Rough figures, taken from calculations and perturbed at random.

We consider Sr on Hf's site next to interstitial H in HfO2 (Pca21) (remark: the host may rearrange around Sr_Hf–H_i(+1)), for which the approximate HSE06 hybrid DFT binding energy E$_b$ (Sr$_{Hf}^{0}$ + H$_{i}^{+}$ ⇌ (Sr$_{Hf}$-H$_{i}$)$^{+}$, energy released on pairing) is about 0.14 eV.
Estimated binding energy E$_b$ (V$_{Si}^{2-}$ + O$_{i}^{0}$ ⇌ (V$_{Si}$-O$_{i}$)$^{2-}$, energy released on pairing) for the V$_{Si}$-O$_{i}$ associate in 4H-SiC (remark: v_Si–O_i(-2) can rearrange into a lower defect; v_Si–O_i can rearrange into a lower defect; v_Si can rearrange into a lower defect) (approximate HSE06 hybrid DFT): about 2.4 eV.
Our approximate r2SCAN meta-GGA estimate of the lowest total energy found for defects 4.94 Å apart minus that of the nearest pair in the 0 charge state for the K$_{Sn}$-Y$_{Sn}$ associate in tetragonal SnO is -0.21 eV.
Density functional theory with approximate HSE06 hybrid DFT puts the energy barrier for three-dimensional migration for interstitial In (In$_{i}$) diffusion in bixbyite Sc$_2$O$_3$ (q=+1) at about 1.4 eV.
If approximate r2SCAN meta-GGA is used for a (11-22) grain boundary in Ru with C in hole 3, the resulting grain boundary segregation energy per defect is 0.32 eV.
Method: approximate r2SCAN meta-GGA; property: impurity energy at the interface relative to the Si interior; structure: Se incorporated on Ge or Si sites at the boundary between the Si$_{0.75}$Ge$_{0.25}$ layer and the underlying Si(110) (1.19 × 10¹⁴ atoms per square centimeter) (remark: the alloy is an ordered stand-in); value: -0.14 eV.
Here the metastable ε(3−/2−) − E$_v$ for V$_{Sn}$ in rutile SnO$_2$ (No. 136) (remark: v_Sn can rearrange into a lower defect) is given by approximate HSE06 hybrid DFT as about 2.32 eV.
Turning to SrHf0.25Ti0.75O3/La0.5Bi0.5ScO3 on BaTiO3(001) (remark: this method failed a lab check: barrier for electrons), the approximate dielectric-dependent hybrid+SOC conduction band lineup (La$_{0.5}$Bi$_{0.5}$ScO$_3$ measured from SrHf$_{0.25}$Ti$_{0.75}$O$_3$) amounts to about 0.87 eV.
At the approximate r2SCAN meta-GGA level, the ε(0/+) − E$_v$ for As on Si's site next to a vacancy of Si in diamond cubic Si (Fd-3m) is about -0.22 eV.
The migration energy barrier E$_m$ parallel to the (0 0 1) plane obtained with approximate r2SCAN meta-GGA for interstitial N (N$_{i}$) diffusion in tetragonal SrTiO$_3$ (q=+3) is 0.9 eV.
In this work, the valence band lineup (Te measured from Bi$_2$O$_2$S) for trigonal Te(10$\bar{1}$0) on an orthorhombic Bi$_2$O$_2$S(021) substrate at the approximate r2SCAN+rVV10 with HSE06 band edges level is 1.4 eV.
For Mo-vacancy-assisted migration of Mo-site Mg in Mo, the diffusion activation energy expected from approximate r2SCAN meta-GGA is about 5.0 eV.
